Estimates, from a fitted model

Columns: ML-estimated low-frequency dielectric constant; ML-estimated thermal conductivity k [W/(m K)]; ML-estimated melting temperature [kelvin]
CaTi2(YO4)2 = 59, 1.89, 2068
Al0.91B0.09N = 9.7, 14.9, 2237
Ba₃B₃BrO₁₀ = 9.0, 1.63, 1380
MgSr₃P₂O₉ = 10.7, 2.16, 1770
LuCS₃ = 10.3, 2.06, 1247
Nb₂Mg₄Cd₁₂S₂₁ = 12.4, 1.26, 1371
Rb2Al6Cr4Ga2O25 = 6.8, 2.92, 1303
Ge3(DyO3)4 (space group I-43d) = 11.0, 3.77, 2076